Estimates, from a fitted model

# ML-estimated Debye characteristic temperature [K]; ML-estimated total thermal conductivity [W/(m K)]; ML-estimated enthalpy of formation [eV/atom]
AgTi6Se6 = 315 1.46 -1.13
LaFeP0.6Ge2.4 = 326 7.5 -0.65
IrBi2Cu (space group P63/mmc, no. 194) = 171 22.5 -0.06
CrGeRh = 339 6.4 -0.37
Ca2GdFe3O8 = 505 3.48 -2.59
ScGeTe3 = 188 1.54 -0.75
CoBi3Au = 146 8.2 0.01
Cu0.58Au0.6Mn0.83As0.99 (space group P4/nmm, no. 129) = 207 4.48 -0.17